Approximate values: calculated results with some random noise added.

Based on approximate r2SCAN+rVV10 with HSE06 band edges, the hole barrier from BaTe₃ into La₂O₂Se for P-421m BaTe3(001) on P-3m1 La2O2Se(01-11) is estimated at about -0.1 eV.
Property: valence-edge offset (barrier for holes from 4H-SiC into Ga₀.₆Si₀.₄O₁.₂₄N₀.₃₁); system: a 4H-SiC channel with a Ga₀.₆Si₀.₄O₁.₂₄N₀.₃₁ dielectric (remark: a learned potential made the glass); approximate r2SCAN with hybrid band edges value: 1.3 eV.
When a nearest-neighbor Ca_Ga–Si_Ga pair in gallium nitride is treated with approximate HSE06, the association energy for neutral pair from neutral constituents (isolated defects minus complex) is about 3.36 eV.
Here the association energy for neutral pair from neutral constituents (isolated defects minus complex) for Sn on Ge's site next to interstitial O in diamond-cubic Ge (Fd-3m) is given by approximate HSE06 as -0.44 eV.
The approximate r2SCAN+rVV10 with HSE06 band edges data give the electron barrier from WSi₂N₄ into BiOI for a vertical BiOI/WSi₂N₄ heterostructure of monolayers as about -1.53 eV.
The approximate PBE0 data give the (+/0) CTL above the VBM for a nearest-neighbor Si_N–V_N pair in beta-silicon nitride as 2.20 eV.
What does approximate r2SCAN+rVV10 with HSE06 band edges give for the hole barrier from K₂PtS₂ into Bi₂In₄S₉ of orthorhombic K₂PtS₂(001) on a monoclinic Bi₂In₄S₉(100) substrate? about 1.8 eV.
At the approximate HSE06 + spin-orbit coupling level, the ΔΦ_Bn for sample 1 of the contact of amorphous Ti₀.₅₀(Si,Ge)0.50 on Si₀.₅Ge₀.₅ with Ge replaced by C at plane 4, site 3 (2 Ge and 2 Si neighbours) is 0.07 eV.
Within approximate r2SCAN+rVV10, the work per unit area to separate the interface into two free surfaces for tetragonal CoPt(101) grown on C15 ZrW₂(111) comes to about 5.42 J/m2.
For a nearest-neighbor Te_Si–Zn_Si pair in silicon, the association energy for neutral pair from neutral constituents (isolated defects minus complex) expected from approximate HSE06 is 3.4 eV.
For reference, the approximate HSE06 interface segregation energy with respect to a bulk-like site in GaAs for the copper interstitial defect at the interface formed by GaAs on the (110) face of germanium (sheet concentration of 1.46×10¹⁴ atoms/cm²) (remark: another sort of site lies lower) is -0.15 eV.
If you need the segregation energy from bulk Si for substitutional Sb on Ge or Si sites at the Si₀.₅Ge₀.₅/Si(110) interface (sheet concentration of 1.19×10¹⁴ atoms/cm²) (remark: the alloy is an ordered stand-in), approximate r2SCAN gives 0.0 eV.
According to approximate HSE06, the (0/−) CTL below the CBM for Al on Zr's site next to Mg on Zr's site in monoclinic ZrO2 (P21/c) (remark: the host may rearrange around Al_Zr–Mg_Zr(0); the host may rearrange around Al_Zr–Mg_Zr(-1)) equals about 3.91 eV.
